Output of a DFT surrogate for materials that may not exist:

With ML-DFT-r2SCAN, we obtain for amorphous Al₃₄Ta₆₆ (remark: a learned potential made the glass; the modulus is about 15% above a fully relaxed glass's) a Young's modulus of 161 GPa. With ML-DFT-r2SCAN, we obtain for the (010) surface of Cr3UC in C2/m a work function φ of 3.67 eV. Calculations on a cubic Pt(100) contact on tetragonal Zr₃GeO₈(001) with ML-r2SCAN+rVV10 with HSE06 band edges (remark: this method failed a lab check) yield a Schottky barrier to the conduction band of 2.07 eV. Calculations on the (011̄1) face of Ca₉Sn₃N₂ in P3̄m1, trigonal with ML-DFT-r2SCAN yield a surface energy γ of 0.79 J m-2.